Estimates only: a machine-learned model predicted what each named method would give, and no value below is a calculation or measurement. Some random noise has been added.

For a complex of the S-on-Si substitution and Ag substituting for Si at nearest-neighbour separation in SiGe, ordered as zinc blende (the real alloy is random), the neutral complex binding energy expected from surrogate HSE06 is about 1.54 eV.
We consider one Al atom in place of a host Si atom immediately neighbouring interstitial Ag in silicon (remark: all defects neutral), for which the surrogate HSE06 defect-pair binding energy is 1.9 eV.
In the case of the K(110)/C-ended ζ-Fe2N-type W2C(110) interface after the addition of F at a coverage of 2/3 ML (remark: this method has passed no lab check, and failed one on pairs that react), the work of separation after relaxation from surrogate r2SCAN+rVV10 is 1.3 J/m2.
The segregation energy per dopant atom that surrogate r2SCAN assigns to Mn at an interstitial site where HfZn2 (relaxed from COD 7221109) meets Si(001) (remark: an idealized interface) is about -2.22 eV.
The surrogate r2SCAN interfacial work of separation for an overlayer of Ni(111) on ZrN(110) (rock salt structure) with 5.6e14 Mg atoms per square centimetre at the buried interface (remark: not checked against measurements) is 2.94 J/m2.
In the case of a complex of one vacancy and two Mg and one Si on adjoining lattice sites in germanium, the total complex binding energy (summed formation energies of the neutral constituents minus that of the neutral cluster) from surrogate HSE06 is 2.95 eV.
Applied to the Ba(110)/B-ended aluminium diboride-type VB2(0001) boundary decorated with 5.0e14 S atoms per square centimetre (remark: not checked against measurements), surrogate r2SCAN gives the relaxed separation work (lower of the values for leaving the impurity on the film or on the substrate) as 2.07 J/m².
Surrogate r2SCAN predicts the relaxed adhesion energy (work per area to split the interface, minimized over which surface keeps the impurity) for Nb(110) on ζ-Fe2N-type V2C(111) with 12.3 atoms/nm² of Al between them (remark: not checked against measurements) to be 3.3 J/m².
The interface segregation energy (lowest-energy interface site minus semiconductor bulk site) that surrogate r2SCAN assigns to the Ir2Si (Co2Si type)/Ge(111) interface with the W_i defect (remark: an idealized interface) is about -3.2 eV.
Property: relaxed separation energy per unit area; system: a film of Pt(111) on rutile-type IrO2(110) with S at a dose of 8.8e14 cm^-2 at the interface (remark: not checked against measurements); surrogate r2SCAN value: 0.5 J/m2.
Note on C40-type VSi2(11-21) coated with NiAl(110), with a sheet density of 7.6e14 S atoms per cm² at the boundary (remark: not checked against measurements): separation energy per unit area (after relaxation, impurity kept on the side that minimizes the energy) with surrogate r2SCAN is 0.54 J/m².
The surrogate r2SCAN value of the relaxed interfacial work of separation for the Ni(111)/ZrN(110) (rock salt structure) stack with 0.59 ML of F between the layers (remark: not checked against measurements) is 0.30 J/m².
This section concerns the W/Ge(001) interface with a single Mg atom replacing Ge (remark: an idealized interface), whose interfacial dopant segregation energy in surrogate r2SCAN is -1.94 eV.
Evaluating the segregation energy per dopant atom for Mg substituting for Ge at the buried interface of LaSi-covered Ge(001) (remark: an idealized interface) with surrogate r2SCAN gives -1.5 eV.
Note on a dopant-vacancy complex of composition InSn3V in Ge: total neutral-cluster binding energy with surrogate HSE06 is about 2.6 eV.
Note on substitutional P on the S site in the first coordination shell of a single Ag interstitial in bulk 2H-WS2: binding energy (cost of moving the two defects far apart, all species neutral) with surrogate HSE06 is 1.7 eV.
Entry for a single Cl interstitial in the first coordination shell of P on the O sublattice in tetragonal SrTiO3: surrogate HSE06 pair stabilization energy (energy saved by combining two neutral defects into a neutral complex) = 1.83 eV.
The surrogate r2SCAN result for the energy of segregation (dopant at the optimal interface site minus dopant in the semiconductor) of the CuAl (relaxed from COD 9017528)/Si(110) heterointerface hosting substitutional Se on the Si site (remark: an idealized interface) is -2.0 eV.
